Machine-learning estimates, not calculations

Crystal & Space group & System & Method & Result \\
\hline
ferroelectric orthorhombic HfO2 & - & interstitial O atom immediately neighbouring As at a site normally held by Hf & estimated HSE06 & binding energy associated with As_Hf(+1) + O_i(0) → As_Hf–O_i(+1) 0.41 eV \\
cubic Y2O3 & Ia-3 & O on the Y sublattice immediately neighbouring a single La atom replacing Y & ML-predicted HSE06 & binding energy in the neutral charge state 0.57 eV \\
wurtzite AlN & - & nearest-neighbour pair of Mn at a site normally held by Al and a single Sc atom replacing Al & ML-HSE06 & binding energy of the 0 complex 0.12 eV \\
α-Al2O3 & - & As on Al's site next to F on O's site & ML-predicted HSE06 & binding energy (Fermi level at mid-gap) 0.6 eV \\
litharge-type SnO & - & nearest-neighbour pair of Ag occupying one Sn site and the F_i defect & estimated HSE06 & binding energy with the Fermi level at the valence band's top 0.42 eV \\
CuAu-type InGaAs2 & - & B_Ga-V_In pair, an ordered alloy & ML-predicted HSE06 & binding energy (positive if they attract) (B_Ga(0) + v_In(-2) → B_Ga–v_In(-2)) 0.07 eV \\
β-Ga2O3 & C2/m & complex of W substituting for Ga and substitutional In on the Ga site at nearest-neighbour separation & ML-estimated HSE06 & energy gain upon In_Ga(0) + W_Ga(+1) → In_Ga–W_Ga(+1) -0.02 eV \\
antiferrodistortive SrTiO3 & - & single Sn atom replacing Ti as a nearest neighbour of a single Sn atom replacing Sr & estimated HSE06 & neutral binding energy -0.07 eV \\